tetragonal MgCdSiS4 (space group I-4, #82), Ag_Mg by ML-r2SCAN+rVV10, against HSE06's band edges => defect's deepest level, from the nearer band edge 1.41 eV
tetragonal Sr2Ni4In3Sb (space group P-4m2, #115) by ML-r2SCAN => predicted band gap with spin-orbit coupling 0.00 eV
hexagonal YbRhSi (space group P-62m, #189) by ML-r2SCAN => plasmonic quality −ε1/ε2 at 633 nm 0.16
orthorhombic V6AuAl5 (space group Immm, #71) by ML-r2SCAN => permittivity at 633 nm (ε1) 10.8
trigonal BaPt2InSn (space group P321, #150) by ML-r2SCAN => absorption of a small sphere in water (400 to 700 nm) 24.6 μm²/μm³
monoclinic AlK2F7 (space group C2/c, #15), Te_F, under the most favorable growth conditions for the defect by ML-r2SCAN with HSE06 band edges (remark: further charges may be stable) => formation energy with Fermi level at valence band top (charge 0) 3.41 eV
orthorhombic BeF2 (space group Ibam, #72) by ML-r2SCAN+rVV10 => predicted gap slope with log volume -1.64 eV
monoclinic Mg2Sc2Te3S (space group Pm, #6) by ML-r2SCAN+rVV10 and r2SCAN => elastic constant (C12) 36 GPa